Estimates, from a fitted model

ML-estimated C_12 [GPa]
Gd0.4La1.6Ho7 25.4
Ag0.98Fe0.02 88
FeGa5 41.3
SiPd3 153
YbAgF4 46.9
K0.8Sr0.2 3.72
Ta0.03V0.97N 139
Co0.7Ni0.3 [Fm-3m] 159
Te2O5Cl2 26.0
ZrN0.4042C0.5358 [Fm-3m] 119
BiCdO2 73
SrH5N3O7 19.2
Pt4Al 207
Ge5.9Te1.1Mo3 79
Se2H8TeBr6 8.7
S0.75O0.25 5.8
HgCdEu3Te5 22.7
Ag3ErI6 13.8
Ga12Mo 44.2
Tl4Rb3I6Br3 9.5
K0.98Na0.02TaO3 92
O4OsSr2 111
SnLu 42.3
Al0.9708Re0.0292 51